Estimates, from a fitted model

For each compound: ML-estimated point of fusion [K]; ML-estimated Debye temperature θ_D [K]
Rb3EuI6 | 839, 99.4
Na6Hg3Os2Cl20 | 596, 152
SiB4 | 1860, 1081
AlTe0.9504S0.0396 | 1136, 213
Ca2Mg | 969, 292
Ba3Sb4As9 | 1004, 189
GdOI | 1767, 199
AsI3O [Pnma] | 438, 119
Ho26Pt8In9 | 1603, 195
PbNi2O4 | 1574, 349
CePt3 | 1938, 225
AlCoNi | 1443, 448
ScTaS4 | 1549, 261
TlCON | 594, 149
Rh3Eu2Se2 | 1570, 226
LiAsCO | 735, 249
Li3GaH6 | 595, 515
LaRuGa | 1362, 211
LaCl2 | 1176, 217
orthorhombic Na0.01K1.99O2 [Cmce] | 913, 296
Pd12As5 | 1178, 205
Mg0.16Tm0.001Mo1.839O4 | 1679, 564
AlCsF6K2 | 1164, 298
Cs3Sb2 | 838, 105